Rough figures, taken from calculations and perturbed at random

crystal	symmetry	system	theory	remark	result
bixbyite indium sesquioxide	No. 206	pair made of Ga at the In position and Ge at the In position	approximate HSE06	-	association energy (> 0 is attractive) for neutral defects -0.19 eV
monoclinic HfO2	P21/c	C on O's site next to F on O's site	approximate HSE06	at or just beyond a band edge in HSE06	(−/2−) level's depth below the conduction band minimum 0.24 eV
α-aluminium oxide	-	pair made of Zn at the Al position and Zr at the Al position	approximate HSE06	-	(0/−) level relative to the valence band maximum 6.53 eV
zinc-blende ZnTe	-	interstitial Ca (Ca_i) diffusion, 2+ charge state	approximate r2SCAN	-	barrier to long-range migration in three dimensions 0.98 eV